At the ML-HSE06 hybrid DFT level, Fr2RuBr6 (space group #225) shows an estimated band gap of 1.47 eV.
According to ML-HSE06+D3, ordered Mg0.5Zn0.5Te (space group #115) has an estimated band gap of 2.57 eV.
According to ML-HSE06 hybrid DFT, Sm2GeI6O20 (space group #81) (remark: 4f levels left out) has an estimated band gap of 5.01 eV.
According to ML-HSE06 hybrid DFT, K2FeS2 (space group P21/c) has an estimated band gap of 2.67 eV.
According to ML-HSE06 hybrid DFT, Ti3AuIn2Ga2Te8 (space group #3) has an estimated band gap of 0.08 eV.
At the ML-HSE06 hybrid DFT level, CsGaCl4 (space group Pnma) shows an estimated band gap of 6.15 eV.
According to ML-HSE06 hybrid DFT, MgCd2TeS2 (space group #9) has an estimated band gap of 2.25 eV.
At the ML-HSE06 hybrid DFT level, BaZrGe3O9 (space group P-6c2) shows an estimated band gap of 5.62 eV.
At the ML-HSE06 hybrid DFT level, Ba10Hf4TiS20 (space group #87) shows an estimated band gap of 1.51 eV.
According to ML-G0W0 with spin-orbit coupling, CaCdSe2 (space group #137) has an estimated band gap of 2.46 eV.
At the ML-HSE06 hybrid DFT level, Sb8Ga7YO16 (space group #1) shows an estimated band gap of 0.49 eV.
At the ML-DD-r²SCANH with spin-orbit coupling level, BaCaMgP2 (space group #156) shows an estimated band gap of 2.05 eV.
At the ML-DD-r²SCANH with spin-orbit coupling level, AgTlSnS4 (space group #74) shows an estimated band gap of 1.05 eV.
At the ML-HSE06 hybrid DFT level, Rb2CaBr3Cl (space group #71) shows an estimated band gap of 5.65 eV.
At the ML-HSE06 hybrid DFT level, PtReF6 (space group #148) shows an estimated band gap of 2.79 eV.
According to ML-HSE06 hybrid DFT, Zn23Cr7HfSiN32 (space group #8) has an estimated band gap of 2.14 eV.
At the ML-HSE06 hybrid DFT level, Bi6IrO12 (space group #2) shows an estimated band gap of 1.30 eV.
According to ML-HSE06 hybrid DFT, TiCu3 (space group #142) has an estimated band gap of 0.00 eV.
At the ML-DD-r²SCANH with spin-orbit coupling level, Li2Cu4S3 (space group #12) shows an estimated band gap of 1.03 eV.
According to ML-HSE06 with spin-orbit coupling, Li4AlGa7Te3Se9 (space group #146) has an estimated band gap of 2.28 eV.
According to ML-HSE06 hybrid DFT, SrLaTi2O6 (space group I-42m) has an estimated band gap of 0.00 eV.
According to ML-HSE06 hybrid DFT, Be6SnMoTe8 (space group #216) has an estimated band gap of 0.38 eV.
At the ML-HSE06 hybrid DFT level, Ca3ZnCu7O11 (space group #174) shows an estimated band gap of 2.75 eV.
According to ML-GW (G0W0@HSE06), Rb3NaCe2Te6 (space group #12) has an estimated band gap of 2.00 eV.